Machine-learning estimates, not calculations

compound, space group, system, theory, remark, result
HfO2, Pca21, "Si migration by the interstitial mechanism, polar orthorhombic, charge -2", ML-r²SCAN, -, migration barrier 1.06 eV
4H-SiC, -, Cl–Sc defect pair (Cl_C–Sc_Si), ML-HSE06, shallow levels aren't counted, transition level above valence band (+1/0) 2.6 eV
diamond cubic Si, Fd-3m, Na on Si's site next to interstitial Si, surrogate HSE06, shallow levels aren't counted, transition level above valence band (+1/0) 1.02 eV